Estimates from a network trained on simulations for possibly hypothetical materials

Calculations on Si<sub>4</sub>Sb<sub>2</sub>Ir<sub>3</sub> (Pna2<sub>1</sub>) with ML-HSE06 hybrid DFT yield a predicted electronic band gap of 0.0 eV.

Calculations on the junction between PbTiO<sub>3</sub> and LaAl<sub>0.75</sub>Y<sub>0.25</sub>O<sub>3</sub>, coherently strained to (001)-oriented SrTiO<sub>3</sub> with an ML model of a dielectric-dependent hybrid+SOC (remark: this method failed a lab check) yield a valence-band offset (first layer minus the second layer) of 1.2 eV.